Machine-learning estimates for materials that may not exist (not simulated directly).

Task: estimate the ML-r2SCAN meta-GGA result for Nb₄PdSe₈ [P6₃/mmc] (remark: without LO-TO splitting).
Answer: ω_max(Γ) 291 cm-1

Task: estimate the ML-r2SCAN+rVV10 with HSE06 band edges result for ThN(111) on SnO₂(101) (P4₂/nmc) (remark: this method failed a lab check).
Answer: electron Schottky barrier -0.45 eV

Q: What does ML-r2SCAN meta-GGA give for Tl₂Ga₂O₉P₂ [P1̄]?
A: The effective mass of holes is 4.6 m_e.

Task: estimate the ML-r2SCAN meta-GGA result for Zr2Ti2Co2In5 [P2/m].
Answer: formation energy per atom -0.35 eV/atom